Please note that all values here are machine-learned estimates of the indicated method's results, not actual calculations or measurements. Some random noise has been added.

With exchange and correlation described by ML-predicted HSE06, the binding energy (positive if they attract) (between neutral defects) for interstitial Mo next to interstitial O in ceria (CeO2) (Fm-3m) is about 2.49 eV.
We consider a platinum–sulfur defect pair (Pt_i–S_O) in antiferrodistortive STO, for which the ML-predicted HSE06 binding energy (energy released on pairing) for neutral defects is 0.7 eV.
The predicted work of separation (relaxed separated slabs minus the joined interface, per unit area, with the impurity on its preferred side) for NiAl(110) bonded to baddeleyite-structured HfO$_2$(111) with 1/2 ML of Cl in between (remark: this method failed a lab check: a work of adhesion's change between two substrates), using ML-predicted r2SCAN+rVV10, is 0.6 J/m².
If ML-predicted HSE06 is used for substitutional Ca neighboring substitutional vanadium in diamond cubic silicon (Fd-3m, cubic), the resulting binding energy (positive if they attract) (between neutral defects) is 3.0 eV.
ML-predicted HSE06 | the oxygen–magnesium complex (O_Ge–Mg_Ge) in diamond-cubic germanium | complex binding energy (positive = bound) for neutral pair from neutral constituents | about 2.8 eV
With exchange and correlation described by ML-predicted r²SCAN, the bulk-to-interface segregation energy for an interstitial Mn atom in the interfacial region of V/Si(110) (remark: an idealized interface) is -3.0 eV.
In the ML-predicted HSE06 description of Ba on Ga's site next to Br on As's site in zinc-blende GaAs (F-43m), the binding energy (neutral pair from neutral constituents, energy released on pairing) is about 2.5 eV.
The value we adopt for the ML-predicted HSE06 pair binding energy (positive means attraction) for neutral pair from neutral constituents of an interstitial Zn atom neighboring Pd at a substitutional site (Zn$_{\mathrm{i}}$–Pd$_{\mathrm{Ge}}$) in diamond-cubic germanium is 2.9 eV.
Our ML-predicted r²SCAN estimate of the minimum segregation energy (interface minus semiconductor interior, at the most favourable site) for interstitial Nb at the plane of contact between YB$_2$ and Si(111) (remark: an idealized interface) is about -0.9 eV.
System: a pair made of substitutional Sr and the vanadium interstitial in diamond cubic Si; functional: ML-predicted HSE06; binding energy (positive if they attract) (between neutral defects): 2.7 eV.
Property: binding energy Eb (> 0 is attractive) for neutral defects; system: Zn on Ge's site next to interstitial Pd in zinc-blende SiGe (F-43m, an ordered alloy); ML-predicted HSE06 value: about 1.5 eV.
We report the ML-predicted HSE06 E$_b$ (neutral pair from neutral constituents, > 0 is attractive) for Hf-site La adjacent to Hf-site Ru in monoclinic hafnium dioxide as 0.8 eV.
This section concerns Mo(110) on ScB$_2$(10-11) with 10.7 atoms of Cl per square nanometre between them (remark: this method has passed no lab check, and failed one on pairs that react), whose work of adhesion (energy per area to part the interface into relaxed surfaces, leaving the impurity where the energy is lower) in ML-predicted r2SCAN+rVV10 is 1.20 J/m².
